# A fitted model's guesses for materials that may not exist (not first-principles results)

ML-r2SCAN meta-GGA run on Al10Ge2O19 (Cmc21), (100) surface, from the bulk band edges finished: ionization potential = 7.9 eV
ML-r2SCAN meta-GGA run on Zr2ZnCu (P2_1/m) finished: unscreened plasma frequency = 3.0 eV
ML-r2SCAN meta-GGA run on Li3Hg3Sn (Cmmm) finished: rigidity modulus = 13 GPa
ML-r2SCAN+rVV10 run on Ga-terminated 211 MAX-type Ti2GaC (0001)–NiAl (110) interface (remark: this method failed a lab check) finished: work of separation (WoS) = 2.8 J/m^2